ML estimates for materials that may not exist (not simulated directly):

Compound	Symmetry	Theory	Remark	Result
β-Al<sub>0.5</sub>In<sub>0.25</sub>Ga<sub>1.25</sub>O<sub>3</sub>/β-Al<sub>0.5</sub>Ga<sub>1.5</sub>O<sub>3</sub> heterostructure on β-Al<sub>0.75</sub>Ga<sub>1.25</sub>O<sub>3</sub>(001)	-	an ML model of a dielectric-dependent hybrid+SOC	this method failed a lab check	electron barrier from the first layer into the second 0.26 eV
AuSF	R-3	ML-r²SCAN	without LO-TO splitting	highest zone-center phonon 462 cm-1